Estimates for ideal, clean interfaces

surrogate r2SCAN+rVV10 predicts that the CrO2(110)/Hf2Te(100) interface has an interface separation energy of 2.97 J/m^2. surrogate r2SCAN+rVV10 gives the LaB6(111)/CoGa(110) interface an interface separation energy of 2.06 J/m^2. surrogate r2SCAN+rVV10 predicts that the Hf3AlN(001)/TiO2(101) [I4_1/amd] interface (remark: this method failed a lab check: work of separation) has an interface separation energy of 2.36 J/m^2. surrogate r2SCAN+rVV10 gives Pbcn W2C(010) on Cmcm CsCuO(100) (remark: this method failed a lab check: work of separation) an interface separation energy of 1.58 J/m^2.